{"compound": "SrGa2TiF8", "space_group": "P2/m", "method": "ML-r²SCAN+U+rVV10", "predicted gap slope with log volume [eV]": 2.0}
{"compound": "Os(0001)/GeS(001), coincidence cell 3", "method": "ML-r²SCAN+rVV10", "interface dipole [eV]": 1.1}
{"compound": "RbNi(CN)2Cl", "space_group": "I4/mmm", "method": "ML-r²SCAN shifted to the HSE06 gap", "birefringence at 589 nm": 0.05}
{"compound": "Cu18Mo2W2O15F33", "space_group": "C2", "method": "ML-r²SCAN+U shifted to the HSE06 gap", "birefringence at 589 nm": 0.4}
{"compound": "SrPd5(0001)/ThRh3(111)", "method": "ML-r²SCAN+rVV10", "shortest distance across [Å]": 2.7}
{"compound": "Tl2Sr(TeO4)2", "space_group": "R-3m", "method": "ML-DFT-r2SCAN", "hole mass (along c) [m_e]": 2.9}
{"compound": "Rb2NbI4F2", "space_group": "C2/m", "method": "ML-r²SCAN+rVV10 shifted to the HSE06 gap", "onset of direct absorption at 1 per μm [eV]": 2.6}
{"compound": "La3Sc4Rh4", "space_group": "Immm", "method": "ML-DFT-r2SCAN", "interband ε2 (0.75 eV)": 47}